These notes report only estimates from a machine-learned model of what the named methods would give, not calculations or measurements. Some random noise has been added.

Using surrogate DFT (r2SCAN), we find that the dopant segregation energy (positive if the dopant prefers the semiconductor interior to every interface site) for Ga substituting for Si located at the Si(110)/AuSn boundary (remark: an idealized interface) is -0.4 eV.
The surrogate DFT (r2SCAN) value of the interface segregation energy for the Bi (arsenic type)/Si(001) heterointerface hosting one Bi atom in place of a host Si atom (remark: an idealized interface) is -1.3 eV.
If you need the relaxed work of separation (cost per unit area of detaching the film, with the impurity on the more favourable face) for the Al(001)/Ti-terminated aluminium diboride-type TiB2(0001) boundary decorated with an amount of O equivalent to 0.17 ML (remark: not checked against measurements), surrogate DFT (r2SCAN) gives about 3.0 J/m2.
When Os(0001) on B-type pentoxide-type Nb2O5(111) with Al at a coverage of 0.25 ML where the two meet (remark: not checked against measurements) is treated with surrogate DFT (r2SCAN), the impurity-modified work of separation is 1.9 J/m2.
Within the surrogate hybrid DFT (HSE06) approximation, the total cluster binding energy for a dopant-vacancy complex of composition B2Zn2V in diamond-cubic germanium (remark: all defects neutral) takes the value 1.83 eV.
As for the Ru_i defect at an interface site in the amorphous Sc0.8Y0.2O1.5/Si(001) stack (remark: an idealized interface; a learned potential made the glass), the segregation energy (final minus initial energy as the dopant leaves the semiconductor interior for the best interface site) with surrogate DFT (r2SCAN) comes out at about 0.0 eV.
The predicted pairing energy (neutral defects, energy cost of separating the pair) for the (Hf<sub>i</sub> + Na<sub>i</sub>) complex in zinc blende CdTe (F-43m), using surrogate hybrid DFT (HSE06), is 0.3 eV.
The surrogate r2SCAN+rVV10 value of the relaxed separation energy per unit area for Cu(111)/Sc-terminated aluminium diboride-type ScB2(0001) with a sheet density of 5.2e14 O atoms per cm² between film and substrate (remark: this method has passed no lab check, and failed one on pairs that react) is about 1.6 J/m2.
The predicted association energy for neutral pair from neutral constituents (positive means attraction) for an interstitial C atom adjacent to an interstitial Pt atom in zircon (O₄SiZr), using surrogate hybrid DFT (HSE06), is about 4.7 eV.
If you need the relaxed separation work for a layer of Zr(0001) on a substrate of A-type sesquioxide-type La2O3(0001) with an amount of S equivalent to 0.92 ML sandwiched between them (remark: this method failed a lab check: a work of adhesion's change between two substrates), surrogate r2SCAN+rVV10 gives 1.2 J/m2.
Checked the surrogate DFT (r2SCAN) dopant segregation energy for the amorphous TaYO4/Si(001) interface with a single Se atom replacing Si (remark: an idealized interface; a learned potential made the glass) and got about -0.8 eV.
We report the surrogate hybrid DFT (HSE06) incremental interstitial binding energy for an interstitial O atom trapped by the dopant-decorated vacancy P2V in Ge (remark: all defects neutral) as 2.3 eV.
